A fitted model's guesses for possibly hypothetical materials

| compound | theory | remark | electron Schottky barrier [eV] |
|---|---|---|---|
| tetragonal MgF2(110) contacted by tetragonal Co2B(110), coincidence cell 4 | ML-r2SCAN+rVV10 with HSE06 band edges | this method failed a lab check | 2.69 |
| cubic AlAs(110) contacted by tetragonal NbAs(001) | ML-r2SCAN+rVV10 with HSE06 band edges | this method failed a lab check | 0.98 |
| cubic GeTe(111) contacted by MAX-phase Ti2GaN(0001) | ML-r2SCAN+rVV10 with HSE06 band edges | this method failed a lab check | 0.01 |
| I4/mcm V5Si3(110) on I-42d MgSiAs2(101) | ML-r2SCAN+rVV10 with HSE06 band edges | this method failed a lab check | 0.77 |
| R3m NiS(10-11) on F-43m CdTe(110) | ML-r2SCAN+rVV10 with HSE06 band edges | this method failed a lab check | 0.55 |
| I41/amd MoB(001) on Fm-3m BaO(100) | ML-r2SCAN+rVV10 with HSE06 band edges | this method failed a lab check | 0.88 |
| tetragonal Ga2AsP(001) [zincblende (100)] contacted by face-centered cubic Au(100) | ML-r2SCAN+rVV10 with HSE06 band edges | this method failed a lab check | 1.22 |
| hexagonal Na3As(0001) contacted by orthorhombic Ni2Si(100) | ML-r2SCAN+rVV10 with HSE06 band edges | this method failed a lab check | -0.17 |